Neural-network predictions for possibly hypothetical materials (not first-principles results)

According to ML-DFT-r2SCAN, Sr3YO4F (I4/mcm) (remark: without LO-TO splitting) has a highest zone-center phonon of 572 cm⁻¹.